Estimated by a model fitted to DFT

monoclinic HfO2, V_Hf-Na_i complex / estimated HSE06 / binding energy (positive if they attract) (v_Hf(-2) + Na_i(+1) → v_Hf–Na_i(-1)): 2.96 eV